{"formula": "monoclinic C₉H₁₃NO₄", "sg": "#9", "xc": "ML-r²SCAN+rVV10", "hole effective mass [mₑ]": 10.0}